Within ML-r2SCAN meta-GGA, orthorhombic TlBrF4 (Immm) (remark: without LO-TO splitting) is found to have a highest zone-center phonon of 521 cm⁻¹. Within ML-HSE06 with spin-orbit coupling where it matters, over all directions, triclinic NaPbBiO3 (sodium lead bismuth oxide) (P1) is found to have an electron effective mass of 0.64 electron masses. Within ML-r²SCAN with HSE06 band edges, a film of YGa on AlGaN2(10-10) (remark: this method failed a lab check) is found to have an electron barrier of 1.80 eV. Within ML-HSE06 hybrid DFT, Br on Se's site in CdSe (P63mc) (remark: further charges may be stable) is found to have a transition level above valence band (+1/0) of 1.58 eV. Within ML-r2SCAN meta-GGA, a (100)-oriented surface of tetragonal HfZrOs2 intermetallic (P4/mmm) is found to have a work function of 3.46 eV. Within ML-r²SCAN+rVV10, rhombohedral K5Sr2Mg3Bi5 intermetallic (R32) is found to have an electron effective mass of 0.124 electron masses. Within ML-r²SCAN with HSE06 band edges, a film of Pt3In on InGaP2(001) (remark: this method failed a lab check) is found to have an electron barrier of 0.92 eV. Within ML-r2SCAN meta-GGA, tetragonal TaAgPd intermetallic (P4/nmm) is found to have a plasma frequency of 4.92 eV. Within ML-r2SCAN meta-GGA, monoclinic Nd3Ge2O8Cl (C2/c) (at T = 300 K) is found to have an isotopically pure lattice thermal conductivity of 1.67 W/(m K). Within ML-r²SCAN+U, monoclinic SrMgCoF6 (strontium magnesium cobalt fluoride) (C2/c) (remark: without LO-TO splitting) is found to have a highest zone-center phonon of 501 cm⁻¹. Within ML-r2SCAN meta-GGA, crystalline W3RuN4 on amorphous ZrO2 (remark: a learned potential made the glass) is found to have a unrelaxed work of separation of 2.18 J/m². tetragonal BaAg2Se2 (barium silver selenide) (I4_1/amd) was studied in ML-r2SCAN meta-GGA, where its shear modulus equals 10.2 GPa.